Surrogate-model predictions

tetragonal TiAl(101)/rock-salt LiF(100) interface; ML-predicted r2SCAN+rVV10 (remark: this method failed a lab check: work of separation); work of interfacial separation: 0.6 J/m²
tetragonal Y2Ge2O7(001)/spinel ZnAl2S4(100) interface; ML-predicted r2SCAN+rVV10; work of interfacial separation: 1.4 J/m²
marcasite-type CuSe2(001)/cubic YZn(100) interface; ML-predicted r2SCAN+rVV10; work of interfacial separation: 4.5 J/m²
monoclinic Pd7Se2(001)/bcc Mo(110) interface; ML-predicted r2SCAN+rVV10; work of interfacial separation: 3.7 J/m²
monoclinic Nb6C5(021)/cubic CsF(100) interface; ML-predicted r2SCAN+rVV10 (remark: this method failed a lab check: work of separation); work of interfacial separation: 0.9 J/m²
hexagonal Nb2GaC(0001)/rhombohedral B6P(0001) interface; ML-predicted r2SCAN+rVV10 (remark: this method failed a lab check: work of separation); work of interfacial separation: 5.6 J/m²
P63/mmc Nb4AlC3(0001) on Fm-3m BaSe(100); ML-predicted r2SCAN+rVV10 (remark: this method failed a lab check: work of separation); work of interfacial separation: 1.2 J/m²
orthorhombic Zn2SnO4(010) [spinel (110)]/tetragonal CdSnAs2(110) interface; ML-predicted r2SCAN+rVV10; work of interfacial separation: 1.6 J/m²
P63/mmc Ti(0001) on P63/mmc Mg(10-10); ML-predicted r2SCAN+rVV10; work of interfacial separation: 2.5 J/m²
1T-PtTe2(0001)/cubic RbBr(110) interface; ML-predicted r2SCAN+rVV10 (remark: this method failed a lab check: work of separation); work of interfacial separation: 0.2 J/m²
P4/mmm NbRu(101) on P42/mnm GeO2(101); ML-predicted r2SCAN+rVV10 (remark: this method failed a lab check: work of separation); work of interfacial separation: 3.6 J/m²
cubic FeCo(110)/trigonal CaMg2Sb2(0001) interface; ML-predicted r2SCAN+rVV10 (remark: this method failed a lab check: work of separation); work of interfacial separation: 1.8 J/m²
cubic LaMg(100)/tetragonal TaAs(001) interface; ML-predicted r2SCAN+rVV10; work of interfacial separation: 2.9 J/m²
hexagonal VB2(10-12)/monoclinic NbSb2(20-1) interface; ML-predicted r2SCAN+rVV10; work of interfacial separation: 2.4 J/m²
P63/mmc Ti2AlC(0001) on 4H SiC(10-10); ML-predicted r2SCAN+rVV10 (remark: this method failed a lab check: work of separation); work of interfacial separation: 4.6 J/m²
tetragonal MnIr(112)/hexagonal Be(0001) interface; ML-predicted r2SCAN+rVV10; work of interfacial separation: 3.8 J/m²